formula  space group  functional  remark  top zone-centre optical mode [cm-1]
NbCuGeSi  P4/nmm  ML-r2SCAN meta-GGA  without LO-TO splitting  334
Bi2Te2Se  R3m  ML-r2SCAN+rVV10  without LO-TO splitting  161
BaCaNiO3  C2/m  ML-r2SCAN meta-GGA  without LO-TO splitting  603
CuCrW2O8  P-1  ML-r2SCAN+U  without LO-TO splitting  897
ordered Na2Zr1.5Ti1.5O7  P21/m  ML-r2SCAN meta-GGA  without LO-TO splitting  884
Zn8(NH2)8BrF7  P1  ML-r2SCAN meta-GGA  without LO-TO splitting  3695
rhombohedral La2MnCoO6  -  ML-r2SCAN+U  without LO-TO splitting  649
Sr2SnO4  P21/c  ML-r2SCAN meta-GGA  without LO-TO splitting  704
Al2Zn9Cd6Te3S15  F-43m  ML-r2SCAN+rVV10  without LO-TO splitting  419
warwickite-type MgScBO4  -  ML-r2SCAN meta-GGA  without LO-TO splitting  1110
Cs3K10In3C2O15  P-1  ML-r2SCAN meta-GGA  without LO-TO splitting  1366
RbPdPuS3  P21/m  ML-r2SCAN+rVV10  without LO-TO splitting  326
Ta2C  Pbcn  ML-r2SCAN meta-GGA  without LO-TO splitting  714
ordered Mg0.5Zn0.5Te0.25Se0.75  C2  ML-HSEsol  without LO-TO splitting  291
Sr2IrAgN  Cm  ML-r2SCAN meta-GGA  without LO-TO splitting  649
Ba2SrSbP2S9  P-1  ML-HSEsol  without LO-TO splitting  604